Estimated by a model fitted to DFT

estimated HSE06 hybrid DFT run on diamond cubic Si (Fd-3m), Bi on Si's site next to interstitial Cu finished: binding energy (positive if they attract) (Bi_Si(+1) + Cu_i(+1) → Bi_Si–Cu_i(+2)) = -0.39 eV
ML-predicted HSE06 hybrid DFT run on wurtzite gallium mononitride, lithium–tin complex (Li_Ga–Sn_Ga) (remark: shallow levels aren't counted) finished: transition level above valence band (0/-1) = 0.79 eV
ML-estimated HSE06 hybrid DFT run on diamond (carbon), barium–potassium complex (Ba_C–Kᵢ) (remark: shallow levels aren't counted) finished: transition level below conduction band (+1/0) = 3.41 eV
ML-estimated HSE06 hybrid DFT run on zinc-blende Si₀.₅Ge₀.₅ (#216), vacancy–nickel complex (Vac_Ge–Niᵢ), an ordered alloy finished: binding energy (positive if they attract) (v_Ge(0) + Ni_i(0) → v_Ge–Ni_i(0)) = 1.54 eV
ML-estimated HSE06 hybrid DFT run on zinc-blende gallium monoarsenide (#216), antimony–zinc complex (Sb_Ga–Zn_Ga) finished: binding energy (positive if they attract) (Sb_Ga(+2) + Zn_Ga(-1) → Sb_Ga–Zn_Ga(+1)) = 0.56 eV
ML-estimated HSE06 hybrid DFT run on cubic Sc2O3 (Ia-3), Ca on Sc's site next to In on Sc's site (remark: shallow levels aren't counted) finished: transition level below conduction band (-1/-3) = 0.04 eV
estimated HSE06 hybrid DFT run on cubic indium monophosphide (#216), chlorine–tantalum complex (Cl_P–Ta_In) finished: binding energy (positive if they attract) (between neutral defects) = 0.72 eV
estimated HSE06 hybrid DFT run on HfZrO4 (Pc), La on Zr's site next to Re on Hf's site, an ordered alloy (remark: shallow levels aren't counted) finished: transition level above valence band (0/-1) = 3.87 eV
estimated HSE06 hybrid DFT run on cubic ceric oxide, calcium–vacancy complex (Ca_Ce–Vac_Ce) (remark: shallow levels aren't counted) finished: transition level above valence band (-2/-3) = 1.63 eV
surrogate HSE06 hybrid DFT run on tungstenite (tungsten(IV) sulfide) (#194), boron–chromium complex (B_W–Crᵢ) (remark: shallow levels aren't counted) finished: transition level above valence band (0/-1) = 0.21 eV
estimated HSE06 hybrid DFT run on ferroelectric orthorhombic hafnium(IV) oxide, barium–carbon complex (Ba_Hf–C_O) finished: binding energy (positive if they attract) (Ba_Hf(-2) + C_O(0) → Ba_Hf–C_O(-2)) = 1.01 eV
estimated HSE06 hybrid DFT run on h-boron nitride (#194), beryllium–phosphorus complex (Be_B–P_B) finished: binding energy (positive if they attract) (Be_B(-1) + P_B(+2) → Be_B–P_B(+1)) = 2.14 eV
ML-predicted HSE06 hybrid DFT run on β-trisilicon tetranitride, arsenic–hafnium complex (As_N–Hf_Si) (remark: shallow levels aren't counted) finished: transition level above valence band (0/-1) = 4.29 eV
ML-estimated HSE06 hybrid DFT run on sinoite (disilicon dinitride oxide), chlorine–nitrogen complex (Cl_N–N_O) finished: binding energy (positive if they attract) (Cl_N(-2) + N_O(-1) → Cl_N–N_O(-3)) = -0.77 eV
estimated HSE06 hybrid DFT run on monoclinic gallium sesquioxide, molybdenum–sulfur complex (Mo_Ga–S_O) finished: binding energy (positive if they attract) (Mo_Ga(0) + S_O(0) → Mo_Ga–S_O(0)) = 0.06 eV
ML-predicted HSE06 hybrid DFT run on baddeleyite (zirconium(IV) oxide), silicon–titanium complex (Si_O–Ti_Zr) finished: binding energy (positive if they attract) (between neutral defects) = 1.22 eV
ML-predicted HSE06 hybrid DFT run on sphalerite-type cadmium(II) telluride, bromine–sulfur complex (Br_Te–S_Te) finished: binding energy (positive if they attract) (between neutral defects) = 0.09 eV
ML-HSE06 hybrid DFT run on Ge (Fd-3m), P migration by the interstitial mechanism, diamond-cubic, charge +3 finished: migration barrier = 1.26 eV
ML-predicted HSE06 hybrid DFT run on zinc-blende ZnTe, interstitial platinum (Ptᵢ) diffusion, charge state +1 finished: migration barrier = 0.52 eV
ML-estimated r2SCAN meta-GGA run on AlAs (F-43m), Sb migration by the interstitial mechanism, zinc-blende, charge -1 finished: migration barrier = 1.08 eV
ML-predicted r2SCAN meta-GGA run on orthorhombic yttrium(III) fluoride, vacancy-mediated nitrogen diffusion on the fluorine sublattice, charge state +1 finished: migration barrier = 0.7 eV
ML-predicted HSE06 hybrid DFT run on theta-aluminum(III) oxide, germanium–nickel complex (Ge_Al–Ni_Al) finished: binding energy (positive if they attract) (Ge_Al(-1) + Ni_Al(-2) → Ge_Al–Ni_Al(-3)) = -0.43 eV
estimated HSE06 hybrid DFT run on rhombohedral lanthanum aluminium oxide (#167), phosphorus–yttrium complex (P_La–Y_La) finished: binding energy (positive if they attract) (P_La(-3) + Y_La(0) → P_La–Y_La(-3)) = 0.15 eV
ML-predicted HSE06 hybrid DFT run on indium gallium zinc oxide (InGaZnO₄) (#10), magnesium–hydrogen complex (Mg_In–Hᵢ), an ordered alloy finished: binding energy (positive if they attract) (Mg_In(-1) + H_i(+1) → Mg_In–H_i(0)) = 0.69 eV